Estimated by a model fitted to DFT

{"compound": "Y2O3", "space_group": "Ia-3", "system": "-2 state of Si atom at an interstitial site, bixbyite", "method": "ML-predicted r2SCAN", "migration barrier [eV]": 1.54}
{"compound": "WSe2", "system": "Zr_int carrying total charge 0, bulk 2H", "method": "estimated r2SCAN", "rate-limiting migration barrier [eV]": 1.74}
{"compound": "Sc2O3", "space_group": "Ia-3", "system": "Co migration by the interstitial mechanism, bixbyite, charge +1", "method": "ML-predicted HSE06", "energy barrier for diffusion (excluding formation) [eV]": 1.3}
{"compound": "Al2O3", "space_group": "R-3c", "system": "Cr migration by the interstitial mechanism, corundum, charge +2", "method": "surrogate r2SCAN", "migration barrier [eV]": 3.78}
{"compound": "HfO2", "system": "Mn(i) with charge +2, polar orthorhombic", "method": "surrogate HSE06", "long-range migration barrier [eV]": 2.74}
{"compound": "3C-SiC", "system": "diffusing F interstitials with charge +1", "method": "ML-predicted r2SCAN", "hopping barrier for long-range diffusion [eV]": 2.24}
{"compound": "α-quartz SiO2", "system": "vacancy-assisted I on O sites (with V_O) carrying total charge +1", "method": "ML-predicted HSE06", "migration enthalpy [eV]": 4.62}
{"compound": "ZrO2", "space_group": "P21/c", "system": "Mo(i) carrying total charge +4, monoclinic", "method": "ML-predicted r2SCAN", "migration enthalpy [eV]": 2.27}
{"compound": "ZnTe", "space_group": "F-43m", "system": "Si migration by the vacancy mechanism, zinc-blende, on Te's site, paired with a vacancy of Te, charge -2", "method": "ML-predicted r2SCAN", "energy barrier for diffusion (excluding formation) [eV]": 2.07}
{"compound": "zinc-blende GaAs", "system": "interstitially diffusing Cr in charge state +2", "method": "ML-predicted r2SCAN", "rate-limiting migration barrier [eV]": 0.72}
{"compound": "CdTe", "system": "Te-site S with an adjacent Te vacancy in charge state -2, zinc-blende", "method": "surrogate HSE06", "long-range migration barrier [eV]": 1.93}
{"compound": "C", "system": "Cr_i carrying total charge +1, diamond-cubic", "method": "ML-estimated r2SCAN", "migration energy [eV]": 1.63}
{"compound": "NiSi2", "space_group": "Fm-3m", "system": "Pd on the Si site paired with a Si vacancy, fluorite-type", "method": "surrogate r2SCAN", "kinetic barrier to long-range diffusion [eV]": 1.78}
{"compound": "TiC", "system": "Zr on C moving with a neighbouring V_C, rock-salt", "method": "ML-r2SCAN", "diffusion barrier [eV]": 4.7}
{"compound": "ZnSe", "system": "In(i) carrying total charge +1, zinc-blende", "method": "surrogate r2SCAN", "migration barrier [eV]": 1.04}
{"compound": "GaP", "space_group": "F-43m", "system": "interstitial S diffusion, zinc-blende, charge +1", "method": "surrogate HSE06", "rate-limiting migration barrier [eV]": 1.26}
{"compound": "zinc-blende ZnS", "system": "Hf_int, q = +2", "method": "ML-r2SCAN", "migration energy [eV]": 1.35}
{"compound": "InGaAs2", "space_group": "P-4m2", "system": "Ti migration by the interstitial mechanism, ordered zinc-blende, charge +4", "method": "ML-predicted r2SCAN", "energy barrier for diffusion (excluding formation) [eV]": 1.5}
{"compound": "BeO", "system": "+1 state of vacancy-assisted Cl on O sites (with V_O), wurtzite", "method": "surrogate r2SCAN", "migration barrier [eV]": 5.07}
{"compound": "wurtzite AlN", "system": "-5 state of K_Al–V_Al pair", "method": "ML-estimated r2SCAN", "kinetic barrier to long-range diffusion [eV]": 2.76}
{"compound": "HfSiO4", "system": "Ar_int [0], zircon-type", "method": "surrogate HSE06", "diffusion barrier [eV]": 0.16}
{"compound": "Au", "system": "Ag(Au) diffusing via V(Au), fcc", "method": "surrogate r2SCAN", "migration barrier [eV]": 0.98}
{"compound": "Cu2O", "system": "+1 state of In atom at an interstitial site, cuprite", "method": "estimated HSE06", "hopping barrier for long-range diffusion [eV]": 0.44}
{"compound": "Si2N2O", "space_group": "Cmc21", "system": "0 state of C_N bound to a nearest-neighbour N vacancy, orthorhombic", "method": "surrogate r2SCAN", "diffusion barrier [eV]": 4.58}